Estimates for ideal, clean interfaces

[surrogate r2SCAN+rVV10] MoP(101̄0) (P6̄m2)/BaAg₂(011) (Imma) interface: work of separation = 1.76 J/m²
[surrogate r2SCAN+rVV10] Ti₃SiC₂(0001) (P6₃/mmc)/VRh₃(110) (Pm3̄m) interface: work of separation = 5.41 J/m²